compound  space group  method  remark  result
β-Al<sub>0.5</sub>In<sub>0.25</sub>Ga<sub>1.25</sub>O<sub>3</sub>/β-Al<sub>0.75</sub>In<sub>0.25</sub>GaO<sub>3</sub>, coherently strained to (001)-oriented β-AlGaO<sub>3</sub>  -  an ML model of a dielectric-dependent hybrid with spin–orbit coupling  this method failed a lab check  hole barrier from the first layer into the second layer 0.1 eV
Hf<sub>2</sub>Ti<sub>10</sub>BRu<sub>7</sub>Pt<sub>13</sub>  F-43m, no. 216  ML-r2SCAN  -  predicted VBM–CBM gap 0.0 eV